Estimates for ideal, clean interfaces

Ti3AlC2 (0001) deposited on PbI2 (0001) | ML-estimated r2SCAN+rVV10 (remark: this method failed a lab check: work of separation) | work of separation: 1.42 J/m²
Ir (110) deposited on TiP2S6 (100) | ML-estimated r2SCAN+rVV10 (remark: this method failed a lab check: work of separation) | work of separation: 1.81 J/m²